Predictions of a model fitted to DFT for real and hypothetical materials (not simulated directly).

ML-r2SCAN run on P on amorphous Al2O3 (remark: a learned potential made the glass; this method failed a lab check) finished: effective work function = 4.3 eV
ML-r2SCAN run on Pt3Ca on amorphous ZrO2 (remark: a learned potential made the glass; this method failed a lab check) finished: effective work function = 4.1 eV
ML-r2SCAN run on MoNi electrode on amorphous HfO₂, with 7 interfacial O atoms per nm² (remark: a learned potential made the glass; this method failed a lab check) finished: effective work function = 5.0 eV
ML-r2SCAN run on crystalline NbTiN₂ electrode on amorphous ZrO₂, with 2 interfacial O atoms per nm² (remark: a learned potential made the glass; this method failed a lab check) finished: effective work function = 4.2 eV
ML-r2SCAN run on InIr electrode on amorphous Al₂O₃ (remark: a learned potential made the glass; this method failed a lab check) finished: effective work function = 4.2 eV
ML-r2SCAN run on CaZn electrode on amorphous ZrO₂ (remark: a learned potential made the glass; this method failed a lab check) finished: effective work function = 3.5 eV
ML-r2SCAN run on SbSr electrode on amorphous SiO₂ (remark: a learned potential made the glass; this method failed a lab check) finished: effective work function = 3.1 eV
ML-r2SCAN run on Ta₃Zr electrode on amorphous HfSiO₄ (remark: a learned potential made the glass; this method failed a lab check) finished: effective work function = 4.0 eV